Estimates from a network trained on simulations (not calculations):

Crystal; Symmetry; System; Theory; Remark; Result
PZr2Zn; P4mm; -; ML-r2SCAN; -; spectral reflectance R(λ) at 450 nm 46.6 %
SrAuSF; Cmme; S vacancy (V_S), in the growth that favours it most; ML-r2SCAN with HSE06 band edges; further charges may be stable; formation energy at the VBM for charge state +2 2.16 eV